Machine-learning estimates, not calculations

the TaN(10$\bar{1}$0) [P$\bar{6}$m2]/CsGeI$_3$(11$\bar{2}$0) interface was studied in ML-r2SCAN+rVV10 (remark: this method failed a lab check: work of separation), where its work of separation per unit area equals 0.26 J m-2.
Within ML-r2SCAN+rVV10, Au(111) on V2C(111) (ζ-Fe2N structure) (remark: this method has passed no lab check, and failed one on pairs that react) is found to have an interface separation energy of 2.91 J m-2.
Within ML-r2SCAN+rVV10, the AgTaF$_6$(001)/MgSiN$_2$(100) interface is found to have a work of separation per unit area of 1.29 J m-2.
the W$_2$B(211)/BaZrO$_3$(110) interface was studied in ML-r2SCAN+rVV10 (remark: this method failed a lab check: work of separation), where its work of separation per unit area equals 1.94 J m-2.
Im-3m W(110) on P-6m2 TaN(10-10) was studied in ML-r2SCAN+rVV10, where its work of separation per unit area equals 3.47 J m-2.
Sn(100) on BiOCl(001) (matlockite structure) was studied in ML-r2SCAN+rVV10 (remark: this method failed a lab check: a work of adhesion's change between two substrates), where its interface separation energy equals 0.29 J m-2.
Im-3m V(100) on R32 Ni3S2(21-31) was studied in ML-r2SCAN+rVV10, where its work of separation per unit area equals 4.15 J m-2.
the W$_2$B(001)/Ir(110) interface was studied in ML-r2SCAN+rVV10, where its work of separation per unit area equals 6.46 J m-2.